Output of a DFT surrogate for real and hypothetical materials

Q: What does ML-DFT-r2SCAN give for Ca6ScN5 (P63/mcm)?
A: The hole effective mass along [001] is 1.34 mₑ.

Q: What does ML-DFT-r2SCAN give for Ho(GeO3)Cl (Pnma, #62)?
A: The hole effective mass along [001] is 7.0 mₑ.

Q: What does ML-DFT-r2SCAN give for Rb2Ir(IO3)6 (R-3, #148)?
A: The hole effective mass along [001] is 13.3 mₑ.

Q: What does ML-r2SCAN+rVV10 give for Pr10Po5Se6S4 (R3m)?
A: The hole effective mass along [001] is 2.71 mₑ.

Task: estimate the ML-r2SCAN+rVV10 result for CsYHgSe3 (Cmcm, #63).
Answer: hole effective mass along [001] 1.33 mₑ

Task: estimate the ML-DFT-r2SCAN result for TmAgO2 (P212121, #19).
Answer: hole effective mass along [001] 2.38 mₑ

Task: estimate the ML-r2SCAN+U result for NiMo3O7 (P3c1, #158).
Answer: hole effective mass along [001] 11.6 mₑ

Q: What does ML-DFT-r2SCAN give for Sr3Mg3As2N2 (Cmmm, #65)?
A: The hole effective mass along [001] is 0.67 mₑ.